## orthorhombic Li₅InSe₄ [Pmmn, #59]
ML-DD-r2SCANH with spin-orbit coupling results
Eg^dir − Eg (DD-r2SCANH): 0.002 eV

## HoVFe6 [Pmm2]
ML-r²SCAN results
elastic modulus: 165 GPa